These notes report only estimates from a machine-learned model of what the named methods would give, not calculations or measurements. Some random noise has been added.

Estimated DFT (r2SCAN) interface segregation energy (referenced to the dopant inside the semiconductor, negative if the best interface site attracts it) for an interstitial Zr atom where a-Al0.6Ti0.4O1.7 meets Si(100) (remark: an idealized interface; a learned potential made the glass): -2.17 eV.
Going by estimated DFT (r2SCAN), the interfacial segregation energy (energy at the preferred interface site, taking the semiconductor interior as zero) for one Zr atom in an interstitial position at the interface between Zn and Ge(100) (remark: an idealized interface) should be -2.6 eV.
For one Mn atom in an interstitial position at the interface of ZrSi on Si(110) (remark: an idealized interface), estimated DFT (r2SCAN) gives the segregation energy (dopant energy at the best interface site minus that inside the semiconductor) as about -2.57 eV.
Question: For one B atom in an interstitial position placed at the Ni3Ge-on-Si(110) interface (remark: an idealized interface), what is the segregation energy per atom (most stable interface position minus a position inside the semiconductor) in estimated DFT (r2SCAN)? Answer: -3.6 eV.
Next is the NbPt2/Si(110) interface with Al on a host lattice site (remark: an idealized interface), where estimated DFT (r2SCAN) puts the best-site segregation energy (interface minus semiconductor interior) at -1.8 eV.
The segregation energy for Se at a site normally held by Ge at the Ge(111) face beneath a layer of Cr (remark: an idealized interface), according to estimated DFT (r2SCAN), is -2.0 eV.
The estimated DFT (r2SCAN) data give the segregation energy (minimum dopant energy over interface sites minus its energy within the semiconductor) for the Rh2Ge/Si(100) interface with a single Ge atom replacing Si (remark: an idealized interface) as about -0.3 eV.
The estimated DFT (r2SCAN) value of the solute segregation energy (energy with the dopant at its preferred interface site less that with it in the semiconductor) for the Ta interstitial at the Si(111) face beneath a layer of CuGa2 (relaxed from COD 1524302) (remark: an idealized interface) is about -1.8 eV.
For C occupying one Ge site in the interfacial region of LaGa2/Ge(100) (remark: an idealized interface), the best-site segregation energy (interface minus semiconductor interior) expected from estimated DFT (r2SCAN) is -0.34 eV.
Note that the estimated DFT (r2SCAN) segregation energy (minimum dopant energy over interface sites minus its energy within the semiconductor) for an interface between ScRh and Si(100) containing the Ru interstitial (remark: an idealized interface) is -2.12 eV.
Our estimated DFT (r2SCAN) estimate of the minimum segregation energy (interface minus semiconductor interior, at the most favourable site) for an interface between ScGe and Ge(111) containing S at an interstitial site (remark: an idealized interface) is -2.3 eV.
The estimated DFT (r2SCAN) number for the segregation energy (minimum dopant energy over interface sites minus its energy within the semiconductor) of a single Nb interstitial at the interface that Si(111) forms with Zr5Si3 (remark: an idealized interface) is about -2.49 eV.
The predicted segregation energy (final minus initial energy as the dopant leaves the semiconductor interior for the best interface site) for the Pd2Ga/Si(110) heterointerface hosting S at a site normally held by Si (remark: an idealized interface), using estimated DFT (r2SCAN), is -1.5 eV.
We report the estimated DFT (r2SCAN) segregation energy (energy change on moving the dopant from inside the semiconductor to its most stable interface site) for an extra Mo atom between lattice sites where Y5Ge3 meets Ge(111) (remark: an idealized interface) as -3.17 eV.
